# Properties predicted by machine learning

ML-r²SCAN predicts that CrCoCu3MoIr2 [Pmma] has a compression modulus of 215 GPa.
ML-r²SCAN, quasi-harmonic to first order predicts that Mg4ZnS5 [R3m] has a mean linear thermal expansion coefficient at room temperature from r2SCAN of 6 ×10⁻⁶ K⁻¹.
ML-r²SCAN with HSE06 band edges gives the V3Sn/ZnTe(001) metal-semiconductor junction (remark: this method failed a lab check) an n-type SBH of 1.4 eV.
ML-r²SCAN predicts that Au3Ru deposited on a-HfO2 (remark: a learned potential made the glass) has an unrelaxed W_ad of 0.7 J m-2.
an ML model of the study of adsorption in HSE06 (starting from r²SCAN's structures) predicts that a (001) slab of UCo4C4 [P4_2/nmc] has a HSE06-calculated hydrogen adsorption energy ΔE_H of -0.5 eV.
ML-r²SCAN predicts that TiAl8 [I4/mmm] has a predicted E_gap of 0.0 eV.
ML-r²SCAN gives a-Si25.7Al8.8Zr3.8O40.7N21 (remark: a learned potential made the glass) a total dielectric constant (electronic + ionic) of 8.
ML-r²SCAN+rVV10 with HSE06 band edges predicts that the trigonal GeO2(01-11)/cubic GaAs(110) heterojunction has a VBM of GeO2 relative to GaAs of -3.4 eV.